hexagonal Fe3Po5 (P63/mmc) by ML-r2SCAN+rVV10 → cell volume per atom 26.3 A^3/atom